a-Si$_{18}$Ta$_{11.8}$Y$_{7}$O$_{37.9}$N$_{25.3}$ by ML-r²SCAN (remark: a learned potential made the glass) => predicted energy gap including band tails 2.7 eV
a-As-S-Ge (33 at.% S and 27 at.% Ge, balance As) by ML-r2SCAN+D3 (remark: a learned potential made the glass) => predicted E$_{g}$ (without band tails) 1.5 eV
amorphous Mg48Y29La23 oxide by ML-r²SCAN (remark: a learned potential made the glass) => predicted energy gap including band tails 3.7 eV
a-Te-Sb-Ge-Ga (28 at.% Sb, 13 at.% Ge and 7 at.% Ga, balance Te) by ML-r2SCAN+D3 (remark: a learned potential made the glass) => predicted E$_{g}$ (without band tails) 1.0 eV
a-Se-Te-Sb-Ga (22 at.% Te, 8 at.% Sb and 7 at.% Ga, balance Se) by ML-HSE (remark: a learned potential made the glass) => predicted E$_{g}$ (without band tails) 1.5 eV
a-Al$_{34.6}$Si$_{6.6}$O$_{46.5}$N$_{12.4}$ by ML-r²SCAN (remark: a learned potential made the glass) => predicted energy gap including band tails 3.4 eV
amorphous magnesium strontium silicon oxide (Mg$_{0.64}$Sr$_{0.25}$Si$_{0.11}$O$_{1.11}$) by ML-r²SCAN (remark: a learned potential made the glass) => predicted energy gap including band tails 3.5 eV
a-Si$_{21.8}$Ti$_{15.8}$O$_{37.5}$N$_{25}$ by ML-r²SCAN (remark: a learned potential made the glass) => predicted energy gap including band tails 1.9 eV
a-Se-Ga-Si (28 at.% Ga and 26 at.% Si, balance Se) by ML-HSE (remark: a learned potential made the glass) => predicted E$_{g}$ (without band tails) 2.3 eV
amorphous As27Ge17Si7S49 by ML-r2SCAN+D3 (remark: a learned potential made the glass) => predicted E$_{g}$ (without band tails) 1.9 eV
a-Se-S-Si (35 at.% S and 13 at.% Si, balance Se) by ML-HSE (remark: a learned potential made the glass) => predicted E$_{g}$ (without band tails) 2.7 eV
amorphous Si84Al11Ta5 oxide by ML-r²SCAN (remark: a learned potential made the glass) => predicted energy gap including band tails 4.4 eV
amorphous As64Ta24Al12 oxynitride with 15% N by ML-HSE (remark: a learned potential made the glass) => predicted energy gap including band tails 3.6 eV
amorphous magnesium titanium silicon oxide (Mg$_{0.63}$Ti$_{0.22}$Si$_{0.15}$O$_{1.37}$) by ML-HSE (remark: a learned potential made the glass) => predicted energy gap including band tails 4.6 eV
amorphous aluminum tantalum silicon oxide (Al$_{0.56}$Ta$_{0.24}$Si$_{0.2}$O$_{1.84}$) by ML-HSE (remark: a learned potential made the glass) => predicted energy gap including band tails 5.0 eV
amorphous magnesium tantalum scandium oxide (Mg$_{0.57}$Ta$_{0.26}$Sc$_{0.17}$O$_{1.475}$) by ML-r²SCAN (remark: a learned potential made the glass) => predicted energy gap including band tails 3.9 eV
amorphous Sb14Ga23Te45Se18 by ML-r2SCAN+D3 (remark: a learned potential made the glass) => predicted E$_{g}$ (without band tails) 1.3 eV
amorphous As44Ga15Se41 by ML-r2SCAN+D3 (remark: a learned potential made the glass) => predicted E$_{g}$ (without band tails) 1.5 eV
amorphous silicon aluminum oxide (Si$_{0.54}$Al$_{0.46}$O$_{1.77}$) by ML-HSE (remark: a learned potential made the glass) => predicted energy gap including band tails 5.8 eV
a-Si$_{27}$La$_{6.6}$Ti$_{2.9}$O$_{50.8}$N$_{12.7}$ by ML-r²SCAN (remark: a learned potential made the glass) => predicted energy gap including band tails 2.6 eV
amorphous Sb21As13Se47S19 by ML-r2SCAN+D3 (remark: a learned potential made the glass) => predicted E$_{g}$ (without band tails) 1.4 eV
a-Se-Ge (26 at.% Ge, balance Se) by ML-HSE (remark: a learned potential made the glass) => predicted E$_{g}$ (without band tails) 2.4 eV
a-Si$_{31.3}$La$_{3.9}$O$_{57.7}$N$_{7.1}$ by ML-HSE (remark: a learned potential made the glass) => predicted energy gap including band tails 4.9 eV
a-Te-Sb-Se (22 at.% Sb and 9 at.% Se, balance Te) by ML-r2SCAN+D3 (remark: a learned potential made the glass) => predicted E$_{g}$ (without band tails) 0.9 eV